Estimates, from a fitted model

Table. ML-estimated band gap [eV].
MgO0.95S0.05 is 7.2
Cd3MoSe2O10 is 4.0
RbTbZnTe3 is 1.7
Cd0.9Fe0.1S is 2.4
BrPr3Se8Si2 is 2.2
Ho3Mg0.5Si0.92Sn0.08S7 is 2.6
Cs2GeP2Se6 is 1.9
AsCsEr2S7 is 2.5
Ag2GeSe0.08S2.92 is 1.9
CdGeSe4Sr is 2.5
Cu0.12Zn0.88Cr2S4 is 1.6
Ag3BiS3 is 1.6
Sr3In2(PO4)4 is 4.4
Cs2Rb4Fe2O5 is 2.2
Sn0.88Ge0.12Se is 0.8
CdIn2Cu2S5 is 1.6
CaMgO2 is 7.0
LaO6Sr5 is 4.8
AlCeS3 is 2.0
Cs2IrIBr5 is 1.8
CoO8PPb4 is 2.6
Sr7.6867Ba0.3203Ge2.043Bi7.949Se24 is 0.73
KEuSnS4 [P21] is 1.5
HgRbS3Sb is 2.2